Machine-learning estimates, not calculations

Within ML-predicted r2SCAN+rVV10, cubic TmAu(100)/orthorhombic HfGe2(010) is found to have a work of separation of 3.11 J/m².
Within ML-predicted r2SCAN+rVV10, hexagonal Cd(0001)/hexagonal Nb2AlC(0001) is found to have a work of separation of 3.36 J/m².
orthorhombic BaPd(010)/monoclinic LuNbO4(010) was studied in ML-predicted r2SCAN+rVV10 (remark: this method failed a lab check: work of separation), where its work of separation equals 0.66 J/m².
Within ML-predicted r2SCAN+rVV10, tetragonal RuO2(100)/rhombohedral CuRhO2(01-12) (remark: this method failed a lab check: work of separation) is found to have a work of separation of 1.98 J/m².
Within ML-predicted r2SCAN+rVV10, P63/mmc Mg(0001) on Pm-3m FeCo(110) is found to have a work of separation of 2.57 J/m².
Im-3m Fe(110) on I4/mcm Co2B(101) was studied in ML-predicted r2SCAN+rVV10, where its work of separation equals 4.28 J/m².
Within ML-predicted r2SCAN+rVV10, tetragonal AgGaS2(101)/orthorhombic Ag3PS4(010) is found to have a work of separation of 0.39 J/m².
Within ML-predicted r2SCAN+rVV10, tetragonal CrO2(101)/orthorhombic KCuO2(010) (remark: this method failed a lab check: work of separation) is found to have a work of separation of 0.67 J/m².
tetragonal Rb2HgO2(001)/rhombohedral Ca2AsI(10-14) was studied in ML-predicted r2SCAN+rVV10, where its work of separation equals 0.21 J/m².
tetragonal Sr2TiO4(001)/cubic FeS2(100) was studied in ML-predicted r2SCAN+rVV10, where its work of separation equals 0.73 J/m².
cubic Au(111)/tetragonal Ta5Si3(211) was studied in ML-predicted r2SCAN+rVV10, where its work of separation equals 3.32 J/m².
Fm-3m K2SiF6(110) on Pnma SrTa2O6(100) was studied in ML-predicted r2SCAN+rVV10, where its work of separation equals 0.67 J/m².
cubic Li2Te(111)/trigonal Mg3Sb2(10-11) was studied in ML-predicted r2SCAN+rVV10, where its work of separation equals 0.62 J/m².
orthorhombic RuGa2(010)/rhombohedral CsICl2(01-12) was studied in ML-predicted r2SCAN+rVV10, where its work of separation equals 1.19 J/m².
Within ML-predicted r2SCAN+rVV10, cubic ZrO2(110)/orthorhombic LaYO3(001) is found to have a work of separation of 2.45 J/m².
Within ML-predicted r2SCAN+rVV10, cubic BaNbO3(100)/cubic HfRu(110) is found to have a work of separation of 2.28 J/m².